Surrogate-model predictions

1. Pm-3m TmAu(100) on Fdd2 Y3Ge5(011): ML-r²SCAN+rVV10 work of separation 2.5 J/m²
2. Ca(001) deposited on TaN-terminated TaN(10−11) (tungsten carbide type): ML-r²SCAN+rVV10 (remark: this method has passed no lab check, and failed one on pairs that react) work of separation 2.6 J/m²
3. InGaO₃(0001) covered by MgAg(110): ML-r²SCAN+rVV10 (remark: this method failed a lab check: work of separation) work of separation 2 J/m²
4. P6/mmm CoSn(0001) on P63/mmc MoTe2(0001): ML-r²SCAN+rVV10 (remark: this method failed a lab check: work of separation) work of separation 1.2 J/m²
5. Im-3m Nb(110) on I4/mmm TiGa3(112): ML-r²SCAN+rVV10 work of separation 3.6 J/m²
6. BiInO₃(110) covered by V₃B₄(001): ML-r²SCAN+rVV10 (remark: this method failed a lab check: work of separation) work of separation 2.1 J/m²
7. GaAs(100) covered by LiTl(110): ML-r²SCAN+rVV10 (remark: this method failed a lab check: work of separation) work of separation 1 J/m²
8. V₃Ge(111) covered by TaAs₂(10-1): ML-r²SCAN+rVV10 work of separation 3.2 J/m²
9. TlF₃(101) covered by NbAs(103): ML-r²SCAN+rVV10 (remark: this method failed a lab check: work of separation) work of separation 2.3 J/m²
10. BeTe(110) covered by Ga₃PO₇(11-20): ML-r²SCAN+rVV10 work of separation 1.3 J/m²
11. I41md NbP(103) on Pnma Ca2Ge(001): ML-r²SCAN+rVV10 (remark: this method failed a lab check: work of separation) work of separation 1.9 J/m²
12. TaSi₂(10-10) covered by In(110): ML-r²SCAN+rVV10 work of separation 2 J/m²
13. Pm-3m TbZn(110) on P63/mmc Sc2O2S(0001): ML-r²SCAN+rVV10 (remark: this method failed a lab check: work of separation) work of separation 1.3 J/m²
14. P63/mmc Zn(0001) on P6/mmm TaB2(10-12): ML-r²SCAN+rVV10 work of separation 2.8 J/m²
15. R-3m NaRhO2(10-14) on F-43m TbNiSb(110): ML-r²SCAN+rVV10 work of separation 2.2 J/m²
16. BaBr₂(001) covered by Ag₂F(01-11): ML-r²SCAN+rVV10 (remark: this method failed a lab check: work of separation) work of separation 0.7 J/m²